ML estimates for materials that may not exist (not first-principles results)

Q: What does ML-r2SCAN shifted to the HSE06 gap give for RhBiWI6 (P-31c)?
A: The efficiency of an ideal solar cell 0.5 μm thick by direct absorption is 26.8 %.

Task: estimate the ML-r²SCAN result for AgZn2GaS4 (Cc).
Answer: hole polaron mass 1.08 m_e

Q: What does ML-r2SCAN+rVV10 with HSE06 band edges give for a film of tetragonal Tb₂O₂Te(103) on orthorhombic NdRhO₃(100) (remark: 4f levels left out)?
A: The conduction offset (film less substrate) is 0.34 eV.

Q: What does ML-r2SCAN+U give for TlBa2YbO5 (C2/c)?
A: The Young's modulus is 114 GPa.

Q: What does ML-r²SCAN give for La4AlAg2Au (P-4)?
A: The estimated band gap with spin-orbit coupling is 0.00 eV.

Q: What does ML-r2SCAN+U shifted to the HSE06 gap give for Sr₂NiRuO₅ (Cmc2₁)?
A: The birefringence at long wavelengths is 0.227.

Task: estimate the ML-r²SCAN result for Sc₄Ru₅Al (P4/mmm).
Answer: reflectance (633 nm) 37.3 %

Q: What does ML-r²SCAN give for SrNiAuCo₂ (Imm2)?
A: The elastic constant (C66) is 32.9 GPa.

Task: estimate the ML-r2SCAN+rVV10 result for C₂₈H₂₂Cl₂Y₄Pd₈Re₂ (P1̄).
Answer: distance to the next conduction band 0.24 eV

Q: What does ML-r²SCAN give for FeAgPb (P6̄2m)?
A: The interband ε2 (5 eV) is 6.08.

Q: What does ML-r²SCAN give for Ca₂Hg (Pnma)?
A: The sunlight absorbed by an opaque piece is 33.3 %.

Q: What does ML-r²SCAN give for NbFeO₅ (P2₁2₁2₁)?
A: The magnetic moment is 0.001 μB per atom.